Estimated by a model fitted to DFT

Q: What does ML-predicted r2SCAN+rVV10 give for P6/mmm YB2(10-10) on F-43m GaP(111)A (remark: this method failed a lab check: work of separation)?
A: The interfacial work of separation is 2.86 J m⁻².

Q: What does ML-predicted r2SCAN+rVV10 give for Ni₃Se₂ (01-12) deposited on CoSi (100)?
A: The interfacial work of separation is 1.13 J m⁻².

Q: What does ML-predicted r2SCAN+rVV10 give for Pnma SrRuO3(100) on P63/mmc La(0001)?
A: The interfacial work of separation is 3.86 J m⁻².

Q: What does ML-predicted r2SCAN+rVV10 give for the Cu₃Au (111)–TiSi₂ (001) (C54 structure) interface (remark: this method has passed no lab check, and failed one on pairs that react)?
A: The interfacial work of separation is 3.07 J m⁻².

Q: What does ML-predicted r2SCAN+rVV10 give for P63/mmc Re(10-11) on Pm-3m LaPb3(110)?
A: The interfacial work of separation is 2.52 J m⁻².

Task: estimate the ML-predicted r2SCAN+rVV10 result for Ag₃Sn (100) deposited on YPt₃ (111).
Answer: interfacial work of separation 2.65 J m⁻²

Q: What does ML-predicted r2SCAN+rVV10 give for Ir (111) deposited on Mo₅Ge₃ (110)?
A: The interfacial work of separation is 4.66 J m⁻².

Task: estimate the ML-predicted r2SCAN+rVV10 result for Al (111) deposited on HoRh (111).
Answer: interfacial work of separation 3.6 J m⁻²

Task: estimate the ML-predicted r2SCAN+rVV10 result for Fm-3m Cu(100) on P63/mmc Ti3SiC2(0001).
Answer: interfacial work of separation 4.06 J m⁻²

Task: estimate the ML-predicted r2SCAN+rVV10 result for SiTe₂ (0001) deposited on LaRhO₃ (110) (remark: this method failed a lab check: work of separation).
Answer: interfacial work of separation 1.06 J m⁻²

Task: estimate the ML-predicted r2SCAN+rVV10 result for Ge (100) deposited on Sr₂Ta₂O₇ (010).
Answer: interfacial work of separation 0.5 J m⁻²

Q: What does ML-predicted r2SCAN+rVV10 give for MoGe₂ (100) deposited on BaPd (010)?
A: The interfacial work of separation is 1.64 J m⁻².